Machine-learning estimates for materials that may not exist (not calculations)

Calculations on non-crystalline silicon germanium oxide (Ge/(Si+Ge) = 0.15) with ML-r2SCAN with HSE06's shift (remark: a learned potential made the glass; this method failed a lab check) yield a predicted Tauc bandgap E_g of 6.35 eV. Calculations on InYbScS3 (C2/m) with ML-hybrid DFT (HSE06) yield a predicted bandgap of 0.77 eV. Calculations on the (130) surface plane of HfGd2SrO6 (Cmc2_1) (from the bulk band edges) with ML-DFT (r2SCAN) yield an IP of 5.07 eV. With ML-r2SCAN with HSE06 band edges, we obtain for MoNi3/BAs (001) (remark: this method failed a lab check) an n-type SBH of 1.39 eV.